Surrogate-model predictions

estimated HSE06 run on monoclinic HfO2, Nb_Hf substitutional defect paired with Ti substituting for Hf at nearest-neighbour distance finished: association energy for Nb_Hf(-1) + Ti_Hf(-1) → Nb_Hf–Ti_Hf(-2) = -0.17 eV
ML-predicted HSE06 run on monoclinic ZrO2, nearest-neighbor pair of a Cl interstitial and Ni at a Zr site finished: binding energy (positive if they attract) (Ni_Zr(-1) + Cl_i(+1) → Ni_Zr–Cl_i(0)) = 1.35 eV
surrogate HSE06 run on alpha-Al2O3, complex of a bromine atom occupying an oxygen site and tungsten on the aluminum site finished: pair binding energy (Br_O(+1) + W_Al(+2) → Br_O–W_Al(+3)) = -0.65 eV
surrogate hybrid DFT (HSE06) run on 4H-SiC [P63mc], vanadium (V, which isn't a vacancy) on Si's site next to interstitial Be finished: binding energy (positive if they attract) (vanadium_Si(-1) + Be_i(0) → vanadium_Si–Be_i(-1)) = 0.97 eV
ML-estimated HSE06 hybrid DFT run on wurtzite GaN, vanadium interstitial defect paired with Na incorporated on the Ga sublattice finished: pair binding energy for (Na_Ga–vanadium_i) (q = +2) formed from Na_Ga (q = -1) + vanadium_i (q = +3) (> 0 is attractive) = 2.84 eV